Estimated by a model fitted to DFT

## monoclinic HfO2 (P21/c), Mg on Hf's site next to interstitial Fe
ML-HSE06 results
binding energy Eb (Fermi level at the host's own trapped hole's level, > 0 is attractive): 0.1 eV